# Approximate values from a learned model for materials that may not exist (not calculations)

At the ML-r2SCAN+rVV10 level, YHBr₂ (P6₃/mmc, No. 194) shows a predicted E_g of 4.08 eV. At the ML-r2SCAN+rVV10 level, a film of Rb₂PtS₂(001) (Immm) on CsBr(110) (Pm3̄m), fit 2 (remark: this method failed a lab check) shows an ideal work of separation of 0.35 J m⁻². According to ML-r2SCAN+rVV10, ZnY₅Sb₃ (P6₃/mcm, No. 193) has a predicted E_g of 0.00 eV. According to ML-r2SCAN, the (0001) surface of AlBiGa (P63/mmc) has an E_ads(H) from r2SCAN of 0.26 eV. At the ML-r2SCAN+rVV10 level, a FeMnTa₄(0 0 1) slab (Pnnm, No. 58) shows a surface energy γ of 3.13 J m⁻². At the ML-r2SCAN level, the (01-18) surface of SnSi8As (R3m) shows a surface energy γ of 1.18 J m⁻². At the ML-r2SCAN+rVV10 level, a-(PbO)₀.₆₇₁(Ga₂O₃)₀.₁₉₈(HfO₂)₀.₁₃₂ (remark: a learned potential made the glass) shows a material density of 7.62 g/cm³. At the ML-HSE06 + SOC level, In0.1875Ga0.8125As0.625Sb0.375/Al0.5625Ga0.4375As0.5Sb0.5 on InP(001) (remark: this method failed a lab check) shows a valence band offset of In₀.₁₈₇₅Ga₀.₈₁₂₅As₀.₆₂₅Sb₀.₃₇₅ with respect to Al₀.₅₆₂₅Ga₀.₄₃₇₅As₀.₅Sb₀.₅ of 0.23 eV. According to ML-r2SCAN+rVV10, a Pb₂Rb₂S₃(1 0 0) slab (I2₁3, No. 199) has an E_vac − E_VBM of 4.06 eV. According to ML-HSE06 + SOC, an In₀.₆₂₅Ga₀.₃₇₅P/In₀.₅Al₀.₅As₀.₇₅P₀.₂₅ heterostructure, (001) orientation, at the in-plane lattice constant of GaAs (remark: this method failed a lab check) has a conduction band offset of In₀.₅Al₀.₅As₀.₇₅P₀.₂₅ with respect to In₀.₆₂₅Ga₀.₃₇₅P of 0.19 eV. According to ML-r2SCAN with HSE06 band edges, Sm on Np's site in Sm6NpO12 (R-3) (in the growth that favours it most) (remark: further charges may be stable) has a defect formation energy E^f for a mid-gap Fermi level of 2.15 eV. According to ML-r2SCAN, a Hf₃AlN₄(3 2 1) slab (Pm3̄m, No. 221) has a surface energy γ of 1.31 J m⁻². According to ML-r2SCAN+rVV10 with HSE06 band edges, a TmIn₃(100) (Pm3̄m) contact on InGaP₂(001) (P4̄m2) [zincblende (100)] (remark: this method failed a lab check; 4f levels left out) has an E_c − E_F at the interface of 0.86 eV. According to ML-HSE06 + SOC, an In₀.₅Ga₀.₅As₀.₁₈₇₅P₀.₈₁₂₅/In₀.₁₂₅Al₀.₀₆₂₅Ga₀.₈₁₂₅As₀.₅Sb₀.₅ heterostructure, (001) orientation, at the in-plane lattice constant of InP (remark: this method failed a lab check) has a conduction band offset of In₀.₁₂₅Al₀.₀₆₂₅Ga₀.₈₁₂₅As₀.₅Sb₀.₅ with respect to In₀.₅Ga₀.₅As₀.₁₈₇₅P₀.₈₁₂₅ of 0.06 eV. According to ML-r2SCAN, a-Si₅₁Te₈Se₄₁ (remark: a learned potential made the glass) has an ε_s of 8.5. According to an ML model of a dielectric-dependent hybrid + SOC, a β-AlGaO₃/β-In₀.₂₅Ga₁.₇₅O₃ heterostructure, (2̄01) orientation, at the in-plane lattice constant of β-AlGaO₃ (remark: this method failed a lab check) has a valence band offset of β-AlGaO₃ with respect to β-In₀.₂₅Ga₁.₇₅O₃ of -0.41 eV.